Surrogate-model predictions

Hf(0001) on LaPO4(001) (monazite structure) by ML-estimated r2SCAN+rVV10 (remark: this method failed a lab check: a work of adhesion's change between two substrates) → work of separation 1.39 J/m²
cubic ScNiSb(110)/monoclinic hafnium triselenide (001) stack by ML-estimated r2SCAN+rVV10 → work of separation 1.07 J/m²
film of gold(001) on lithium niobate-type lithium niobate (11−20) by ML-estimated r2SCAN+rVV10 (remark: this method failed a lab check: a work of adhesion's change between two substrates) → work of separation 0.67 J/m²
C15 HfMo2(110)/cubic iron monosilicide (110) stack by ML-estimated r2SCAN+rVV10 (remark: this method failed a lab check: work of separation) → work of separation 4.82 J/m²
I-42d SiO2(001) on I4/mmm Ca2ZnN2(001) by ML-estimated r2SCAN+rVV10 → work of separation 2.74 J/m²
C15 YRh2(100)/FeB-type zirconium monogermanide (010) stack by ML-estimated r2SCAN+rVV10 → work of separation 3.08 J/m²
Pnma SrCaGe(001) on P-3m1 Tm2O2S(0001) by ML-estimated r2SCAN+rVV10 → work of separation 1.08 J/m²
orthorhombic cobalt monoboride (110)/β-Mo2N(001) stack by ML-estimated r2SCAN+rVV10 → work of separation 3.98 J/m²
trigonal gallium arsenate (0001)/trigonal MgAl2C2(0001) stack by ML-estimated r2SCAN+rVV10 → work of separation 1.74 J/m²
hexagonal tungsten disulfide (0001)/cubic indium arsenide (110) stack by ML-estimated r2SCAN+rVV10 → work of separation 0.26 J/m²
cubic iridium(100)/tetragonal cobalt distannide (100) stack by ML-estimated r2SCAN+rVV10 → work of separation 3.61 J/m²
hexagonal vanadium diboride (10-12)/cubic barium stannate (110) stack by ML-estimated r2SCAN+rVV10 (remark: this method failed a lab check: work of separation) → work of separation 3.02 J/m²
orthorhombic Gd3GaO6(110)/tetragonal CsAuCl3(112) stack by ML-estimated r2SCAN+rVV10 → work of separation 1 J/m²
Fm-3m CoSi2(111) on Fddd BaAu2P4(001) by ML-estimated r2SCAN+rVV10 (remark: this method failed a lab check: work of separation) → work of separation 1.85 J/m²
P63/mmc Ti(0001) on Fm-3m TiC(100) by ML-estimated r2SCAN+rVV10 → work of separation 4.02 J/m²
zinc-blende zinc telluride (110)/monoclinic barium bismuthate (010) stack by ML-estimated r2SCAN+rVV10 → work of separation 0.85 J/m²
fcc silver(111)/rhombohedral neodymium aluminate (0001) stack by ML-estimated r2SCAN+rVV10 (remark: this method failed a lab check: work of separation) → work of separation 0.67 J/m²
oP10-CrB4(001)/hexagonal rhenium(0001) stack by ML-estimated r2SCAN+rVV10 → work of separation 5.52 J/m²
C15 YPt2(110)/α-Ti3AlC2(0001) stack by ML-estimated r2SCAN+rVV10 → work of separation 4.3 J/m²
P-3m1 MgBr2(0001) on Pa-3 MgSe2(110) by ML-estimated r2SCAN+rVV10 → work of separation 0.16 J/m²
film of cerium(111) on zabuyelite-type lithium carbonate (001) by ML-estimated r2SCAN+rVV10 (remark: this method failed a lab check: a work of adhesion's change between two substrates) → work of separation 0.54 J/m²
film of vanadium(110) on B-ended rhenium diboride-type rhenium diboride (0001) by ML-estimated r2SCAN+rVV10 (remark: this method has passed no lab check, and failed one on pairs that react) → work of separation 5.39 J/m²
tetragonal hafnium dihydride (101)/AlB2-type ytterbium disilicide (10-11) stack by ML-estimated r2SCAN+rVV10 → work of separation 1.7 J/m²
orthorhombic V3B4(001)/WC-type molybdenum phosphide (0001) stack by ML-estimated r2SCAN+rVV10 → work of separation 5.38 J/m²